Calculated results with some random noise added

With approximate DFT-HSE06, we obtain for the La_Hf–H_i complex in ferroelectric orthorhombic hafnia (remark: the host may rearrange around La_Hf–H_i(+2)) a transition level above valence band (+2/+1) of 0.02 eV.
Calculations on the Si_Al–V_O complex in α-aluminum oxide (space group R-3c) with approximate DFT-HSE06 (remark: Si_Al–v_O can rearrange into a lower defect) yield a transition level above valence band (+1/-1) of 6.36 eV.